Ta2Pd9Te (P4/mmm) by ML-r²SCAN => plasma frequency 2.7 eV
potassium cobalt manganese selenide (KCoMnSe2) (No. 119) by ML-HSE06 => predicted band gap 2.1 eV
CdGa4As4S (No. 160), Ta dopant on a Ga site (Ta_{Ga}), in the growth that favours it most by ML-r²SCAN with HSE06 band edges (remark: further charges may be stable) => formation energy with Fermi level in mid gap 2.5 eV
melt-quenched amorphous Bi33.2Y6.8O60 by ML-r²SCAN+rVV10 (remark: a learned potential made the glass) => formation energy -1.7 eV/atom